| crystal | space group | method | −ε1/ε2 at 633 nm |
|---|---|---|---|
| Ca2Rh6Sn3 | #189 | ML-r2SCAN | 0.1 |
| La3Au4Ir2 | #12 | ML-r2SCAN | 0.0 |